{"formula": "cubic TiC (100) on orthorhombic SrSnO3 (001)", "xc": "ML-r2SCAN+rVV10", "remark": "this method failed a lab check", "work of separation [J/m²]": 1.75}